Learned estimates of DFT results (not calculations)

Task: estimate the ML-HSE06 + spin-orbit coupling result for In0.6875Al0.3125As0.6875P0.3125/Al0.4375Ga0.5625As0.4375Sb0.5625 on InP(001) (remark: this method failed a lab check).
Answer: valence band offset of In0.6875Al0.3125As0.6875P0.3125 with respect to Al0.4375Ga0.5625As0.4375Sb0.5625 -0.54 eV

Q: What does ML-r2SCAN give for Co3Nb2CdSb3 (Cc)?
A: The conduction-band effective mass is 1.90 m₀.

Task: estimate the ML-r2SCAN+rVV10 result for Mg2BiPO6 (Pnma).
Answer: predicted Eg 4.15 eV

Q: What does ML-r2SCAN+rVV10 give for ordered Cs2Ca3Te3Se1.5S1.5 (P2)?
A: The conduction-band effective mass is 0.36 m₀.

Q: What does ML-r2SCAN give for MnZr6Si2 (P2_1/c)?
A: The shear modulus G is 54 GPa.

Task: estimate the ML-r2SCAN result for amorphous Si0.8B0.2O1.405N0.33 (remark: a learned potential made the glass).
Answer: static dielectric constant ε0 4.29

Task: estimate the ML model of the study of a defect (r2SCAN, against HSE06's band edges) result for interstitial H in ZnAu2SiTe4 (P-4) (remark: further charges may be stable).
Answer: energy of formation of the defect with the Fermi energy at the gap centre, in the growth limit that favours it 1.38 eV

Q: What does ML-r2SCAN+rVV10 give for the (0001) surface of PuS2 (P-3m1)?
A: The ionization potential (IP) is 6.63 eV.